{"formula": "a-Si₁₃Te₂₄Se₆₃ (at.%)", "xc": "ML-r2SCAN+rVV10", "remark": "a learned potential made the glass", "Young's modulus of elasticity [GPa]": 14}
{"formula": "amorphous Si40Hf31Al29 oxynitride with 62% N", "xc": "ML-r2SCAN+rVV10", "remark": "a learned potential made the glass", "Young's modulus of elasticity [GPa]": 176}
{"formula": "amorphous Hf83Ti12N5 oxide", "xc": "ML-r2SCAN+rVV10", "remark": "a learned potential made the glass", "Young's modulus of elasticity [GPa]": 146}
{"formula": "a-Ta₃₅S₆₅ (at.%)", "xc": "ML-r2SCAN+rVV10", "remark": "a learned potential made the glass", "Young's modulus of elasticity [GPa]": 62}
{"formula": "a-Sb₄₄Te₅₆ (at.%)", "xc": "ML-r2SCAN+rVV10", "remark": "a learned potential made the glass", "Young's modulus of elasticity [GPa]": 21}
{"formula": "a-(SnO₂)₀.₄₅₄(Al₂O₃)₀.₂₂₇(SiO₂)₀.₃₁₉", "xc": "ML-r2SCAN+rVV10", "remark": "a learned potential made the glass", "Young's modulus of elasticity [GPa]": 114}
{"formula": "a-Ti₂₅B₃₂H₄₃ (at.%, mass density 2.744 g cm⁻³)", "xc": "ML-r2SCAN+rVV10", "remark": "a learned potential made the glass", "Young's modulus of elasticity [GPa]": 342}
{"formula": "a-(TeO₂)₀.₆₄(SiO₂)₀.₃₆", "xc": "ML-r2SCAN+rVV10", "remark": "a learned potential made the glass", "Young's modulus of elasticity [GPa]": 51}
{"formula": "Fe₅₈Ni₁₀B₃₂ metallic glass (at.%)", "xc": "ML-r2SCAN", "remark": "a learned potential made the glass; the modulus is about 15% above a fully relaxed glass's", "Young's modulus of elasticity [GPa]": 201}
{"formula": "amorphous La95In5 oxide", "xc": "ML-r2SCAN+rVV10", "remark": "a learned potential made the glass", "Young's modulus of elasticity [GPa]": 76}
{"formula": "a-(SiO₂)₀.₇₃₄(Al₂O₃)₀.₂₄₁(Na₂O)₀.₀₂₅", "xc": "ML-r2SCAN+rVV10", "remark": "a learned potential made the glass", "Young's modulus of elasticity [GPa]": 80}
{"formula": "Zr₇₃Ti₂₀B₇ metallic glass (at.%)", "xc": "ML-r2SCAN", "remark": "a learned potential made the glass; the modulus is about 15% above a fully relaxed glass's", "Young's modulus of elasticity [GPa]": 71}